Within ML-DD-RSH-CAM, a C atom occupying an O lattice site in Sb₄O₉ [R3̄, rhombohedral] (remark: further charges may be stable) is found to have a donor level (+/0) above Ev of 3.13 eV.

Within ML-r2SCAN+rVV10 with HSE06 band edges, Al on Be's site in Cd4BeSe5 [I-4] (remark: further charges may be stable) is found to have a donor level (+/0) above Ev of 1.97 eV.

An In atom occupying a Cd lattice site in CuCdGaS₃ [Cm, monoclinic] was studied in ML-HSE06 (remark: further charges may be stable), where its donor level (+/0) above Ev equals 1.38 eV.

Within ML-DD-RSH-CAM, an O atom occupying an As lattice site in SiAs₂ [Pbam, orthorhombic] (remark: further charges may be stable) is found to have a donor level (+/0) above Ev of 0.45 eV.

Within ML-HSE06, an Al atom occupying a Zn lattice site in MgZn₂N₂ [P3̄m1, trigonal] (remark: further charges may be stable) is found to have a donor level (+/0) above Ev of 1.47 eV.

Within ML-HSE06, a Te atom occupying a N lattice site in Ba₃SbN [P6₃/mmc, hexagonal] (remark: further charges may be stable) is found to have a donor level (+/0) above Ev of 1.44 eV.

A Sb atom occupying an As lattice site in As₂SeS₂ [P2₁/c, monoclinic] was studied in ML-HSE06 (remark: further charges may be stable), where its donor level (+/0) above Ev equals 0.13 eV.

Within ML-r2SCAN with HSE06 band edges, a F vacancy defect in BaZnPF [P4/nmm, tetragonal] (remark: further charges may be stable) is found to have a donor level (+/0) above Ev of 1.29 eV.

Within ML-HSE06, a F atom occupying a Se lattice site in Bi₂TeSe₂ [R3̄m, rhombohedral] (remark: further charges may be stable) is found to have a donor level (+/0) above Ev of 1.03 eV.

Lu on Na's site in Na3Pr2YO6 [C2/c] was studied in ML-DD-RSH-CAM (remark: further charges may be stable; 4f levels left out), where its donor level (+/0) above Ev equals 6.32 eV.

Within ML-HSE06, a La atom occupying a Sr lattice site in SrCaZnP₂ [Cmc2₁, orthorhombic] (remark: further charges may be stable) is found to have a donor level (+/0) above Ev of 1.03 eV.

Within ML-HSE06, a F atom occupying an O lattice site in zincblende ZnO (remark: further charges may be stable) is found to have a donor level (+/0) above Ev of 2.39 eV.

An As atom occupying a Se lattice site in TeSe₅ [C2, monoclinic] was studied in ML-r2SCAN+rVV10 with HSE06 band edges (remark: further charges may be stable), where its donor level (+/0) above Ev equals 0.18 eV.

A Zn atom occupying an Al lattice site in Al₂TeO₆ [P4₂/mnm, tetragonal] was studied in ML-r2SCAN with HSE06 band edges (remark: further charges may be stable), where its donor level (+/0) above Ev equals 0.16 eV.

The H interstitial in Ag₃SbSe₂S₂ [C2, monoclinic] was studied in ML-r2SCAN+rVV10 with HSE06 band edges (remark: further charges may be stable), where its donor level (+/0) above Ev equals 0.93 eV.

Within ML-HSE06, a Si atom occupying a Ge lattice site in GeS₂ [P2₁/c, monoclinic] (remark: further charges may be stable) is found to have a donor level (+/0) above Ev of 0.13 eV.

Within ML-HSE06, O vacancy in LiScO2 [R-3m] (remark: further charges may be stable) is found to have a donor level (+/0) above Ev of 4.21 eV.

Within ML-HSE06, S on In's site in Ba2CuInS4 [P-4m2] (remark: further charges may be stable) is found to have a donor level (+/0) above Ev of 0.40 eV.

Cr on Cu's site in AgCuCdSiTe4 [I-4] was studied in ML-r2SCAN+rVV10 with HSE06 band edges (remark: further charges may be stable), where its donor level (+/0) above Ev equals 0.48 eV.

Within ML-r2SCAN, N on Si's site in Si [Fd-3m] (remark: further charges may be stable) is found to have a donor level (+/0) above Ev of 0.39 eV.

A F-on-O antisite in Mo₃Rh₃WO₁₆F [P312, trigonal] was studied in ML-r2SCAN with HSE06 band edges (remark: further charges may be stable), where its donor level (+/0) above Ev equals 1.77 eV.

Within ML-r2SCAN+rVV10 with HSE06 band edges, interstitial Bi in La₃Cu₃Bi₄ [I4̄3d, cubic] (remark: further charges may be stable) is found to have a donor level (+/0) above Ev of 0.53 eV.

Within ML-r2SCAN with HSE06 band edges, interstitial O in Ba₂ZrO₄ [I4/mmm, tetragonal] (remark: further charges may be stable) is found to have a donor level (+/0) above Ev of 0.68 eV.

Within ML-r2SCAN with HSE06 band edges, a Sn atom occupying an In lattice site in YIn₃N₄ [Pnma, orthorhombic] (remark: further charges may be stable) is found to have a donor level (+/0) above Ev of 1.41 eV.